1. ordered Al0.5Ga0.5CoNiB (P-62m, hexagonal): ML-HSE estimated energy band gap 0.0 eV
2. Ta8C5N3 (R-3m, rhombohedral): ML-r²SCAN shear modulus 208 GPa
3. intermetallic YAgSn (P63/mmc, hexagonal): ML-r²SCAN intraband plasma frequency 2.4 eV
4. Sc10V4O25 (P-1): ML-r2SCAN+U (remark: without LO-TO splitting) maximum zone-center phonon frequency (no LO-TO splitting) 927 cm-1
5. yttrium titanium nitride (Y2TiN3) (Immm, orthorhombic): ML-r²SCAN intraband plasma frequency 3.9 eV
6. Ta(Bi) alloy at 550 K: ML-r²SCAN free energy of solute segregation to grain boundaries -0.7 eV
7. amorphous SiO2/HfO2 with a mixed-oxide dipole layer (50% Dy, 50% W, 3.6×10¹⁴ cations/cm²): ML-r²SCAN (remark: a learned potential made the glass; this method failed a lab check; the HfO2 is largely crystalline) ΔVth -0.21 V
8. Pa5Ta12CoNiW5 (P2/m, monoclinic): ML-r²SCAN intraband plasma frequency 3.2 eV
9. Ga2SbMo6C2N(11-20) surface (R3m, rhombohedral): ML-r²SCAN γ_surf 1.8 J m-2
10. a-Al-La-Hf-O (cation ratio Al:La:Hf = 38:36:26): ML-r²SCAN (remark: a learned potential made the glass) low-frequency dielectric constant 18
11. C8H10N4NiO6S2 (P-1, triclinic): ML-r2SCAN+rVV10 effective mass of electrons 8 m_e
12. V2MnCoIr2Ga2 (P-4m2, tetragonal): ML-r²SCAN intraband plasma frequency 2.7 eV
13. β-Ga1.5Al0.5O3/β-In0.5Al0.5GaO3 heterostructure, strained to β-Al1.25In0.5Ga0.25O3 (−201): an ML model of a dielectric-dependent hybrid + SOC (remark: this method failed a lab check) Ev(first layer) - Ev(second layer) -0.4 eV
14. bismuth cadmium oxide (Bi2CdO4) (C2/m, monoclinic), (31-2) face: ML-r²SCAN γ_surf 0.4 J m-2
15. manganese niobium nickel germanide (MnNbNi9Ge) (R3m, rhombohedral): ML-r²SCAN shear modulus 90 GPa
16. Zr(VO4)F (C2/m, monoclinic): ML-HSE electronic dielectric constant 3.7